{"compound": "Sr2CuCa2(011) surface", "space_group": "Immm", "method": "ML-DFT (r2SCAN)", "work function [eV]": 2.66}
{"compound": "BiNd2La2", "space_group": "P4/mmm", "system": "neutral neodymium vacancy, Nd-rich", "method": "ML-r2SCAN+rVV10", "formation energy [eV]": 1.29}
{"compound": "BeSiAsP", "space_group": "I2_12_12_1", "system": "boron substitutional on silicon", "method": "ML-r2SCAN with HSE06 band edges", "remark": "further charges may be stable", "(0/1−) thermodynamic transition level above the valence band edge [eV]": 0.04}
{"compound": "Ti in Ni at 800 K", "method": "ML-DFT (r2SCAN)", "Gibbs energy of GB segregation [eV]": -0.38}
{"compound": "Ti11Ra2O24", "space_group": "P1", "method": "ML-hybrid DFT (HSE06)", "electronic part of the relative permittivity (εel)": 4.75}
{"compound": "ZnMnZr2", "space_group": "P4/mmm", "method": "ML-DFT (PBEsol)", "ΔHf [eV atom⁻¹]": -0.20}
{"compound": "Ca15Mg8BaS24", "space_group": "P1", "method": "ML-r2SCANh", "ΔHf [eV atom⁻¹]": -2.17}
{"compound": "Rh(100)/1L-GeSe", "method": "ML-r2SCAN+rVV10", "work of separation without relaxation [J/m²]": 3.73}
{"compound": "Ga2NaKSb8", "space_group": "Pmn2_1", "method": "ML-r2SCAN+rVV10", "predicted VBM–CBM gap [eV]": 0.60}
{"compound": "LaZn deposited on HfO2, interfacial oxygen 7 nm⁻²", "method": "ML-DFT (r2SCAN)", "remark": "a learned potential made the glass; this method failed a lab check", "eWF [eV]": 3.49}
{"compound": "Au(111)/fluorite-type SrF2(110)", "method": "ML-r2SCAN+rVV10 with HSE06 band edges", "n-SBH [eV]": 5.23}
{"compound": "MgLiF5·2H2O", "space_group": "Imma", "method": "ML-DFT (r2SCAN)", "static εr": 5.68}
{"compound": "Sc5Sn3 on Si(110), with segregated H", "method": "ML-r2SCAN with HSE06 band edges", "remark": "this method failed a lab check", "n-SBH [eV]": 0.24}
{"compound": "a-Co–Te–Se (5 at.% Co, 50 at.% Te and 45 at.% Se)", "method": "ML-r2SCAN with HSE06's shift", "remark": "a learned potential made the glass; this method failed a lab check", "predicted Tauc gap energy ET [eV]": 0.74}
{"compound": "In (indium)", "space_group": "I4/mmm", "system": "dilute P impurity", "method": "ML-DFT (r2SCAN)", "E_sol relative to the pure solute element [eV]": 0.86}
{"compound": "GeZrO4", "space_group": "Cmmm", "system": "nitrogen substitutional on oxygen", "method": "ML-hybrid DFT (HSE06)", "remark": "further charges may be stable", "(0/1−) thermodynamic transition level above the valence band edge [eV]": 1.82}
{"compound": "In0.4375Ga0.5625Sb/Cd0.75Zn0.25S0.5Se0.5 on In0.25Al0.75Sb(110)", "method": "ML-HSE06 with spin–orbit coupling", "remark": "this method failed a lab check", "conduction-band offset (Cd0.75Zn0.25S0.5Se0.5 minus In0.4375Ga0.5625Sb) [eV]": -0.55}
{"compound": "K3TcO4", "space_group": "Pmmn", "method": "ML-DFT (r2SCAN)", "effective mass of electrons [m_e]": 7.3}
{"compound": "Ni7CaO12", "space_group": "Im-3", "method": "ML-hybrid DFT (HSE06)", "predicted VBM–CBM gap [eV]": 0.00}
{"compound": "Re(0001) on TeO2(101) (paratellurite structure)", "method": "ML-r2SCAN+rVV10", "remark": "this method failed a lab check", "work of separation [J/m²]": 1.72}
{"compound": "CaY3N", "space_group": "Pm-3m", "system": "neutral nitrogen vacancy, N-rich", "method": "ML-DFT (r2SCAN)", "formation energy [eV]": 4.10}
{"compound": "CuTm2P(100) surface", "space_group": "P2_1/m", "method": "ML-DFT (r2SCAN)", "work function [eV]": 3.26}
{"compound": "Ag6SbP6", "space_group": "P-31c", "method": "ML-DFT (r2SCAN)", "predicted VBM–CBM gap [eV]": 0.00}
{"compound": "a-Zr-Ba-Bi-Sr-O-N (cation ratio Zr:Ba:Bi:Sr = 53:23:20:4, N/(N+O) = 0.39)", "method": "ML-r2SCAN with HSE06's shift", "remark": "a learned potential made the glass; this method failed a lab check", "predicted Tauc gap energy ET [eV]": 2.87}